Estimated by a model fitted to DFT

estimated r2SCAN+rVV10 gives cubic PdCu3(111) on top of hexagonal MoSe2(0001) (remark: this method failed a lab check: work of separation) a work of separation W_sep of 1.01 J/m2.
estimated r2SCAN+rVV10 predicts that Fm-3m NaCl(110) on P4mm BaTiO3(110) has a work of separation W_sep of 0.94 J/m2.
estimated r2SCAN+rVV10 predicts that cubic AlP(110) on top of α-GaF3(0001) has a work of separation W_sep of 1.3 J/m2.
estimated r2SCAN+rVV10 predicts that monoclinic BiO2(100) on top of orthorhombic LaFeO3(100) has a work of separation W_sep of 0.9 J/m2.